According to ML-r2SCAN+U, Na9Rb3NiCo7W6O32 in P1, triclinic has a shear modulus of 31.7 GPa.
At the ML-r2SCAN with HSE06 band edges level, the IrSi/c-BN (110) contact (remark: this method failed a lab check) shows an electron barrier of 3.02 eV.
At the ML-r2SCAN+rVV10 level, the Zr (0001)–ML BiOCl interface shows a unrelaxed work of separation of 4.88 J/m².
According to ML-r2SCAN+rVV10, melt-quenched amorphous Si–C–H (22 at.% Si, 70 at.% C and 8 at.% H, ρ = 2.137 g/cm³) (remark: a learned potential made the glass) has a Young's modulus of 164 GPa.
At the ML-r2SCAN+rVV10 with HSE06 band edges level, nitrogen on the oxygen site in Hg2GeO4 in Fddd, orthorhombic (remark: further charges may be stable) shows a transition level above valence band (0/-1) of 1.75 eV.
At the ML model of a learned potential level, melt-quenched amorphous Ge23S68Si9 shows a density of 2.12 g/cm³.
At the ML-DFT (r2SCAN) level, the (012) facet of SnO2 in Pnma, orthorhombic shows a surface energy of 1.10 J/m2.
According to an ML model of a dielectric-dependent hybrid+SOC, BiIn0.75Lu0.25O3/KTa0.5Nb0.5O3 on La0.5Bi0.5Al0.25Sc0.75O3(001) (remark: this method failed a lab check) has a hole barrier from the first layer into the second of 0.88 eV.
According to ML-DFT (r2SCAN), the (110) facet of Na3LiCrO5 in P-1, triclinic has a surface energy of 0.38 J/m2.
At the ML-r2SCAN+rVV10 level, the Co (10-10)–ML antimonene interface shows a unrelaxed work of separation of 2.33 J/m².
At the ML-r2SCAN with HSE06 band edges level, an oxygen monovacancy in C8H12NNaO10 in P-1, triclinic (in the growth limit that most favours this defect) (remark: further charges may be stable) shows a formation energy with Fermi level in mid gap of 0.73 eV.
At the ML-DFT (r2SCAN) level, LaRh2Ga3 in Cmcm shows a shear modulus of 43.8 GPa.